Within ML-r²SCAN+rVV10, La4AsSbSe2 [P2/m] is found to have an imaginary dielectric function ε_2 (interband only) at 0.5 eV of 9.